Estimated by a model fitted to DFT

- wurtzite ZnO (No. 186), As-H pair (As_Zn–H_i): ML-HSE06 (remark: shallow levels aren't counted) (0/2+) CTL above the VBM 2.44 eV
- cubic Y2O3 (Ia-3), Al on Y's site next to K on Y's site: ML-HSE06 (remark: shallow levels aren't counted) (2−/1−) CTL above the VBM 1.62 eV
- alpha-quartz SiO2 (No. 154), Cu-F pair (Cu_i–F_i): ML-HSE06 (remark: shallow levels aren't counted) (0/1+) CTL above the VBM 2.53 eV
- zircon (ZrSiO4), C-vacancy pair (CO–VSi): surrogate HSE06 (remark: shallow levels aren't counted) (2+/3+) CTL above the VBM 2.22 eV
- m-ZrO2, Ga-W pair (GaO–WZr): estimated HSE06 (remark: shallow levels aren't counted) (5+/7+) CTL above the VBM 1.72 eV
- bromellite (BeO), Ag on Be's site next to interstitial Li: surrogate HSE06 (remark: shallow levels aren't counted) (1+/2+) CTL above the VBM 0.26 eV
- α-quartz GeO2, Na-S pair (NaGe–SO): estimated HSE06 (remark: shallow levels aren't counted) (2+/3+) CTL above the VBM 1.44 eV
- 4H-SiC, Pt-N pair (Pt_C–N_i): ML-HSE06 (remark: shallow levels aren't counted) (0/1+) CTL above the VBM 1.59 eV
- m-HfO2, Mn-Nb pair (MnHf–NbHf): estimated HSE06 (remark: shallow levels aren't counted) (3−/2−) CTL above the VBM 4.95 eV
- wurtzite GaN, Fe-O pair (Fe_Ga–O_i): ML-estimated HSE06 (remark: shallow levels aren't counted) (2−/0) CTL above the VBM 2.51 eV
- zinc-blende InP, substitutional O on the P site complexed with a vanadium interstitial: surrogate HSE06 (remark: shallow levels aren't counted) (2+/3+) CTL above the VBM 0.19 eV
- diamond cubic Si, Pd-Mn pair (Pd_Si–Mn_i): estimated HSE06 (remark: shallow levels aren't counted) (1+/2+) CTL above the VBM 0.04 eV
- α-Al2O3 (R-3c), Cu on Al's site next to Mn on Al's site: ML-estimated HSE06 (remark: shallow levels aren't counted) (3−/2−) CTL above the VBM 4.8 eV
- cassiterite (SnO2), B-Ta pair (BSn–TaSn): estimated HSE06 (remark: shallow levels aren't counted) (0/1+) CTL above the VBM 0.56 eV
- rhombohedral perovskite LaAlO3, substitutional Ca on the La site complexed with a vanadium interstitial: surrogate HSE06 (remark: shallow levels aren't counted) acceptor ionization energy (1−/0) 4.55 eV
- InGaZnO4 (P2/m), S on O's site next to a vacancy of Ga, an ordered alloy: estimated HSE06 (remark: shallow levels aren't counted) (2+/3+) CTL above the VBM 1.39 eV
- 2H-WS2 (P63/mmc), Ca on W's site next to Ta on W's site: surrogate HSE06 (remark: shallow levels aren't counted) (3−/2−) CTL above the VBM 1.29 eV
- 2H-WSe2, In-P pair (InW–PSe): ML-predicted HSE06 (remark: shallow levels aren't counted) (2−/1−) CTL above the VBM 0.76 eV
- bixbyite In2O3, Se-Ti pair (SeO–TiIn): surrogate HSE06 (remark: shallow levels aren't counted) (5+/7+) CTL above the VBM 0.36 eV
- zinc-blende Si0.5Ge0.5 (No. 216), Sc-vacancy pair (ScSi–VSi), long-range-ordered alloy: ML-HSE06 (remark: shallow levels aren't counted) (2−/1−) CTL above the VBM 0.67 eV
- hexagonal La2O3 (No. 164), F-Zr pair (FO–ZrLa): surrogate HSE06 (remark: shallow levels aren't counted) (0/2+) CTL above the VBM 4.69 eV
- wurtzite AlN, Mn-Fe pair (Mn_Al–Fe_i): ML-HSE06 (remark: shallow levels aren't counted) (0/1+) CTL above the VBM 1.98 eV
- beta-Si3N4 (P63/m), interstitial Cr next to interstitial Fe: surrogate HSE06 (remark: shallow levels aren't counted) (0/1+) CTL above the VBM 3.3 eV
- cubic GaAs, P-Fe pair (P_Ga–Fe_i): estimated HSE06 (remark: shallow levels aren't counted) (0/1+) CTL above the VBM 0.73 eV
- c-BN, vacancy-Mn pair (V_B–Mn_i): ML-HSE06 (remark: shallow levels aren't counted) (0/1+) CTL above the VBM 2.32 eV
- C (Fd-3m), Hf on C's site next to interstitial Ni: ML-estimated HSE06 (remark: shallow levels aren't counted) (0/1+) CTL above the VBM 2.23 eV
- rutile (TiO2), Fe-Y pair (FeTi–YTi): surrogate HSE06 (remark: shallow levels aren't counted) (0/1+) CTL above the VBM 0.52 eV
- zircon-type HfSiO4, Ge-Zr pair (GeHf–ZrHf): surrogate HSE06 (remark: shallow levels aren't counted) (2−/0) CTL above the VBM 4.81 eV
- HfZrO4 (Pc), Al on Hf's site next to a vacancy of O, an ordered alloy: surrogate HSE06 (remark: shallow levels aren't counted) acceptor ionization energy (1−/0) 4.37 eV
- CaF2 (Fm-3m), Be on Ca's site next to Nb on Ca's site: ML-HSE06 (remark: shallow levels aren't counted) (3−/2−) CTL above the VBM 9.37 eV
- monoclinic Ga2O3, O-S pair (OGa–SO): ML-HSE06 (remark: shallow levels aren't counted) (1+/3+) CTL above the VBM 1.92 eV
- zinc-blende AlAs, Hf-W pair (HfAl–WAl): estimated HSE06 (remark: shallow levels aren't counted) (0/1+) CTL above the VBM 1.53 eV